| crystal | space group | functional | result |
|---|---|---|---|
| RbSeO3F | Pnma | ML-r²SCAN | hole effective mass 14.6 m0 |
| Ba2MgAs2S6 | P4_122, #91 | ML-r²SCAN | hole effective mass 1.80 m0 |
| MgZn2Pd3SeO8 | P2_1/c, #14 | ML-r²SCAN | hole effective mass 2.19 m0 |
| Mn4NbCuAs3O16 | P2_1/m, #11 | ML-r2SCAN+U | hole effective mass 4.7 m0 |
| RbKZnO2 | I4mm, #107 | ML-r²SCAN | hole effective mass 4.0 m0 |
| Ge5Si3O16 | C2, #5 | ML-r²SCAN | hole effective mass 10.3 m0 |
| MnCu2F8 | P-1, #2 | ML-r2SCAN+U+rVV10 | hole effective mass 6.2 m0 |
| C2H2LiClN2S2 | P2_12_12_1, #19 | ML-r2SCAN+rVV10 | hole effective mass 7.1 m0 |
| Ag8Ga7BO16 | C2/m, #12 | ML-r²SCAN | hole effective mass 1.99 m0 |
| C6H5CuOS | P2_12_12_1, #19 | ML-HSE06 with spin-orbit coupling where it matters, averaged at 300 K, over all directions | average effective mass of holes with the HSE06 hybrid functional 3.12 m0 |
| BiCuPtS3 | P212121 | ML-r²SCAN | hole effective mass 1.17 m0 |
| Li2Mg3Br8 | C2/m, #12 | ML-r²SCAN | hole effective mass 2.38 m0 |
| Sr4Te2SeO | P2/m, #10 | ML-r2SCAN+rVV10 | hole effective mass 0.71 m0 |
| ZnMg2(AsO4)2 | R-3, #148 | ML-r²SCAN | hole effective mass 4.2 m0 |
| C14H9BrN4Se | R3m, #160 | ML-r2SCAN+rVV10 | hole effective mass 6.5 m0 |
| Pt2Hf3O10 | C2/m, #12 | ML-r²SCAN | hole effective mass 2.63 m0 |
| Ca2P2O7·H2O | P2_1/c, #14 | ML-r²SCAN | hole effective mass 10.6 m0 |
| FrBi5S8 | C2/m, #12 | ML-r²SCAN | hole effective mass 1.07 m0 |
| Al5In4Cu6BiS18 | I-42m | ML-HSE06 with spin-orbit coupling where it matters, averaged at 300 K, over all directions | average effective mass of holes with the HSE06 hybrid functional 1.88 m0 |
| Ag8SiTe6 | C2/m, #12 | ML-r2SCAN+rVV10 | hole effective mass 0.53 m0 |
| ScAgAuS2 | C2/m | ML-r2SCAN+rVV10 | hole effective mass 0.65 m0 |
| Ra6Mo5O15 | R32, #155 | ML-r2SCAN+U | hole effective mass 5.1 m0 |
| RaSrTi2V2Co3O14 | Pmn21 | ML-r2SCAN+U | hole effective mass 11.4 m0 |
| C12H6O4S2 | P2_1/c, #14 | ML-r²SCAN | hole effective mass 4.2 m0 |
| RbHfO(PO4) | Pna2_1, #33 | ML-r²SCAN | hole effective mass 6.2 m0 |
| Cs5ReSe4Cl4O16 | P63/m | ML-r²SCAN | hole effective mass 25.9 m0 |
| BaTc2O8 | R-3, #148 | ML-r²SCAN | hole effective mass 7.9 m0 |
| C2H6N4O | P2_1, #4 | ML-r2SCAN+rVV10 | hole effective mass 7.1 m0 |
| La3YO6 | R-3, #148 | ML-r²SCAN | hole effective mass 5.1 m0 |
| CaTeO3 (calcium tellurite) | P2_1, #4 | ML-r²SCAN | hole effective mass 5.6 m0 |
| MgB4ON4 | R3m, #160 | ML-r²SCAN | hole effective mass 1.29 m0 |
| Na2ZrTeO6 | Fm-3m, #225 | ML-r²SCAN | hole effective mass 2.21 m0 |